Calculated results with some random noise added

According to approximate DFT-HSE06, the beryllium–lithium complex (Be_Al–Li_Al) in AlN has a binding energy (positive if they attract) (Be_Al(-1) + Li_Al(-2) → Be_Al–Li_Al(-3)) of -1.35 eV. At the approximate DFT-HSE06 level, the silicon–tantalum complex (Si_Hf–Ta_Hf) in HfO2 in Pca21 shows a binding energy (positive if they attract) (Si_Hf(-1) + Ta_Hf(0) → Si_Hf–Ta_Hf(-1)) of 0.48 eV. According to approximate DFT-HSE06, As on N's site next to interstitial H in wurtzite GaN in P63mc has a transition level above valence band (+1/-1) of 2.37 eV. According to approximate DFT-HSE06, C on O's site next to Y on Al's site in alpha-Al2O3 in R-3c (remark: C_O–Y_Al(-2) has rearranged away from the named sites) has a transition level above valence band (-1/-2) of 5.27 eV. According to approximate DFT-HSE06, the vacancy–hydrogen complex (V_Cd–H_i) in CdTe has a binding energy (positive if they attract) (Fermi level at mid-gap) of 1.07 eV. At the approximate DFT-HSE06 level, the carbon–magnesium complex (C_O–Mg_Zr) in baddeleyite (ZrO2) (remark: C_O(+6) may not be converged) shows a binding energy (positive if they attract) (C_O(+6) + Mg_Zr(-2) → C_O–Mg_Zr(+4)) of 3.34 eV. At the approximate DFT-HSE06 level, the hafnium–nitrogen complex (Hf_Al–N_O) in rhombohedral LaAlO3 in R-3c (remark: Hf_Al–N_O(+4) has rearranged away from the named sites; Hf_Al–N_O(+4) may not be converged) shows a transition level above valence band (+4/+2) of 1.21 eV. According to approximate DFT-r2SCAN, diffusion of interstitial sodium in rutile GeO2 (charge state +1) has a migration barrier (along [0 0 1]) of 0.39 eV. At the approximate DFT-HSE06 level, the germanium–germanium complex (Ge_Y–Ge_Y) in C-type Y2O3 (remark: some electrons of Ge_Y–Ge_Y(-4) may be the host's own; the host may rearrange around Ge_Y–Ge_Y(-4); some electrons of Ge_Y(-2) may be the host's own) shows a binding energy (positive if they attract) (Ge_Y(-2) + Ge_Y(-2) → Ge_Y–Ge_Y(-4)) of -0.57 eV. According to approximate DFT-HSE06, the carbon–hydrogen complex (C_As–H_i) in CuAu-I ordered In0.5Ga0.5As (an ordered alloy) has a binding energy (positive if they attract) (Fermi level at mid-gap) of 1.62 eV. According to approximate DFT-r2SCAN, V_Y-mediated La_Y diffusion in rhombohedral YOF (charge state -3) has a migration barrier (within the (0 0 1) plane) of 3.18 eV. According to approximate DFT-HSE06, the aluminum–fluorine complex (Al_Si–F_i) in alpha-quartz SiO2 in P3221 (remark: Al_Si–F_i(0) can rearrange into a lower defect; Al_Si–F_i can rearrange into a lower defect; F_i can rearrange into a lower defect) has a binding energy (positive if they attract) (Al_Si(0) + F_i(0) → Al_Si–F_i(0)) of 1.76 eV.